We used a machine-learned model to estimate what the named method would give for every value below; these are not calculations or measurements. Some random noise has been added.

Within the ML-estimated r²SCAN+rVV10 approximation, the relaxed work of separation for the Al(111)/MgB-ended aluminium diboride-type MgB2(10-14) interface with F at 10.7 atoms per nm² (remark: this method has passed no lab check, and failed one on pairs that react) takes the value 0.9 J/m^2.
Result for the Bi(0001)/B-type pentoxide-type Nb2O5(111) interface with H at 0.33 monolayer coverage (remark: this method failed a lab check: a work of adhesion's change between two substrates), ML-estimated r²SCAN+rVV10 level, work of separation: 0.2 J/m^2.
With exchange and correlation described by ML-estimated r²SCAN+rVV10, the relaxed separation work (lower of the values for leaving the impurity on the film or on the substrate) for the In(101)/B-ended aluminium diboride-type TaB2(0001) boundary decorated with H impurities at 4.0e14 cm⁻² (remark: this method has passed no lab check, and failed one on pairs that react) is 1.02 J/m^2.
With ML-estimated r²SCAN+rVV10, the relaxed interfacial work of separation for Au(111) on rutile-type RuO2(100) with 9.3 H atoms per square nanometre where the two meet (remark: this method has passed no lab check, and failed one on pairs that react) is about 0.32 J/m^2.
ML-estimated r²SCAN relaxed work of adhesion for Cu(111) on orthorhombic perovskite-type LaGaO3(100) with B at 2/3 monolayer coverage trapped beneath the film (remark: not checked against measurements): 1.47 J/m^2.
Question: For an interface holding P at a dose of 1.2e15 cm^-2 between Ni(001) and Ta-ended TaN(0001) (ε-TaN type) (remark: this method has passed no lab check, and failed one on pairs that react), what is the work of separation (relaxed separated slabs minus the joined interface, per unit area, with the impurity on its preferred side) in ML-estimated r²SCAN+rVV10? Answer: 3.51 J/m^2.
For a system consisting of In(101) bonded to rock salt-type VC(110) with 10.3 atoms/nm² of C in between (remark: this method has passed no lab check, and failed one on pairs that react), the ML-estimated r²SCAN+rVV10 work of adhesion (energy per area to part the interface into relaxed surfaces, leaving the impurity where the energy is lower) is about 0.7 J/m^2.
This section concerns Os(0001) in contact with monoclinic tungsten trioxide-type WO3(001) across an interface containing N at an areal density of 13.9 nm^-2 (remark: not checked against measurements), whose work of separation after relaxation in ML-estimated r²SCAN is 0.0 J/m^2.
For the NiAl(110)/β-YF3-type YF3(010) interface with Zr at a coverage of 0.56 ML (remark: this method failed a lab check: a work of adhesion's change between two substrates), the relaxed work of separation (cost per unit area of detaching the film, with the impurity on the more favourable face) at the ML-estimated r²SCAN+rVV10 level of theory is 1.09 J/m^2.
If you need the relaxed separation work for Ta(110) on rhombohedral trifluoride-type AlF3(01-12) with 8.3 C atoms per square nanometre trapped beneath the film (remark: this method failed a lab check: a work of adhesion's change between two substrates), ML-estimated r²SCAN+rVV10 gives about 1.4 J/m^2.
Checked the ML-estimated r²SCAN+rVV10 relaxed separation work (lower of the values for leaving the impurity on the film or on the substrate) for a film of Au(001) on ZrO2(210) (polar orthorhombic hafnia type) with 6.0 atoms of P per square nanometre at the interface (remark: this method failed a lab check: a work of adhesion's change between two substrates) and got 1.1 J/m^2.
For the film-substrate work of separation (including relaxation, with the impurity remaining on the surface where it is more stable) for the In(101)/aluminium diboride-type MgB2(10-11) interface with 0.43 ML of S (remark: not checked against measurements), the ML-estimated r²SCAN value is 0.9 J/m^2.
The ML-estimated r²SCAN+rVV10 result for the relaxed film-substrate work of separation of a film of Os(0001) on fluorite-type CaF2(111) with H impurities at 3.4e14 cm⁻² at the interface (remark: this method failed a lab check: a work of adhesion's change between two substrates) is about 0.5 J/m^2.
We consider the Ba(110)/Zr-ended aluminium diboride-type ZrB2(0001) interface with a sheet density of 9.6e14 N atoms per cm² (remark: not checked against measurements), for which the ML-estimated r²SCAN film-substrate work of separation (including relaxation, with the impurity remaining on the surface where it is more stable) is 2.20 J/m^2.
In the case of an overlayer of Cu(111) on orthorhombic perovskite-type NaTaO3(010) with F at an areal density of 5.6 nm^-2 at the buried interface (remark: not checked against measurements), the work of separation (relaxed separated slabs minus the joined interface, per unit area, with the impurity on its preferred side) from ML-estimated r²SCAN is 0.8 J/m^2.
The ML-estimated r²SCAN+rVV10 functional places the relaxed work of separation for Ni(111) on ZrO2(001) (baddeleyite type) with H impurities at 8.7e14 cm⁻² where the two meet (remark: this method failed a lab check: a work of adhesion's change between two substrates) at 1.0 J/m^2.
At the ML-estimated r²SCAN+rVV10 level, the relaxed work of separation for Ir(111)/rock salt-type SrO(110) with an amount of B equivalent to 0.29 ML between film and substrate (remark: this method failed a lab check: a work of adhesion's change between two substrates) is 3.20 J/m^2.
